Machine-learning estimates, not calculations

ML-r2SCAN+rVV10 gives Fm-3m Ir(111) on I4/mmm TiAl3(001) a work per unit area to separate the interface into two free surfaces of 5.35 J/m².
ML-r2SCAN+rVV10 gives a film of ZrSiS (001) [P4/nmm] on PaAs (100) [Fm-3m] a work per unit area to separate the interface into two free surfaces of 1.14 J/m².
ML-r2SCAN+rVV10 gives a film of MoN (10-10) [P63mc] on Ra (100) [Im-3m] a work per unit area to separate the interface into two free surfaces of 1.25 J/m².
ML-r2SCAN+rVV10 predicts that a film of ZrRu (100) [Pm-3m] on TiO2 (100) [P42/mnm] (remark: this method failed a lab check: work of separation) has a work per unit area to separate the interface into two free surfaces of 2.81 J/m².
ML-r2SCAN+rVV10 predicts that a film of HfB2 (10-11) [P6/mmm] on TbMg (111) [Pm-3m] has a work per unit area to separate the interface into two free surfaces of 2.69 J/m².
ML-r2SCAN+rVV10 gives a film of NbAu2 (10-10) [P6/mmm] on Zr (0001) [P63/mmc] a work per unit area to separate the interface into two free surfaces of 4.75 J/m².
ML-r2SCAN+rVV10 predicts that a film of Zr2Se (100) [Pnnm] on HfO2 (100) [P42/nmc] (remark: this method failed a lab check: work of separation) has a work per unit area to separate the interface into two free surfaces of 1.41 J/m².
ML-r2SCAN+rVV10 predicts that P6/mmm SrPd5(0001) on Fd-3m LaMg2(111) has a work per unit area to separate the interface into two free surfaces of 3.96 J/m².
ML-r2SCAN+rVV10 gives a film of Pt3Ge2 (001) [Pnma] on FeSi2 (110) [Cmce] (remark: this method failed a lab check: work of separation) a work per unit area to separate the interface into two free surfaces of 2.24 J/m².
ML-r2SCAN+rVV10 gives Ir (001) in contact with BeO (10−10) (remark: this method failed a lab check: a work of adhesion's change between two substrates) a reversible work per unit area to separate the interface into two free surfaces of 1.01 J/m².
ML-r2SCAN+rVV10 gives a film of ScNi2 (100) [Fd-3m] on Cu15Si4 (100) [I-43d] a work per unit area to separate the interface into two free surfaces of 3.87 J/m².
ML-r2SCAN+rVV10 gives R-3m BaNiF6(11-20) on P63mc GaN(10-10) a work per unit area to separate the interface into two free surfaces of 1.04 J/m².